Estimates for ideal, clean interfaces

{"compound": "orthorhombic perovskite GdGaO3(001) grown on hexagonal LiO(11-20)", "method": "surrogate r2SCAN+rVV10", "interfacial work of separation [J m⁻²]": 2.14}
{"compound": "hexagonal Zr5Si3(10-11) grown on cubic SnTe(111)", "method": "surrogate r2SCAN+rVV10", "remark": "this method failed a lab check: work of separation", "interfacial work of separation [J m⁻²]": 2.17}